Surrogate-model predictions

ML-HSE06 gives the Lu–N complex (Lu_Hf–N_i) in monoclinic hafnium(IV) oxide an E_b (positive if bound) for (Lu_Hf–N_i)× from Lu_Hf′ + N_i• of 0.55 eV.